crystal	space group	functional	remark	result
PdGa on SiGe(001)	-	ML-r2SCAN	-	γ_int 0.87 J/m^2
Al0.0625Ga0.9375As0.4375Sb0.5625/In0.25Al0.25Ga0.5As0.4375Sb0.5625 on GaAs(001)	-	ML-HSE06 + spin-orbit coupling	this method failed a lab check	Ev(Al0.0625Ga0.9375As0.4375Sb0.5625) - Ev(In0.25Al0.25Ga0.5As0.4375Sb0.5625) -0.01 eV
Rb2Th(AsO4)2	P21/c	ML-r2SCAN	-	B0 47.8 GPa
RaSr3Sn2O8	I4/mmm	ML-G0W0 with spin-orbit coupling	-	predicted band gap 4.48 eV
amorphous Si96La4 oxide	-	ML-HSE06	a learned potential made the glass	predicted Eg including tail states 6.26 eV
Ca5Cu2Cd	I4/mcm	ML-r2SCAN	-	plasma frequency ωp 3.11 eV
Se8H14S4	P21/c	ML-r²SCAN+rVV10	-	predicted band gap 1.89 eV
cubic ScAs(100)/hexagonal Cr2AlC(0001)	-	ML-r²SCAN+rVV10	this method failed a lab check	work of separation W_sep 3.10 J/m^2
a-Ca0.76Co0.09B0.15	-	ML-r2SCAN	a learned potential made the glass	ρ 2.05 g/cc
NbPd2Si2(103)	I4/mmm	ML-r2SCAN	-	surface energy γ 1.46 J/m^2
InAs/Al0.5Ga0.5As0.4375Sb0.5625 heterojunction, strained to In0.875Al0.125As (001)	-	ML-HSE06 + spin-orbit coupling	this method failed a lab check	Ev(InAs) - Ev(Al0.5Ga0.5As0.4375Sb0.5625) -0.20 eV
CdPd2	Pnma	ML-r2SCAN	-	predicted band gap 0.00 eV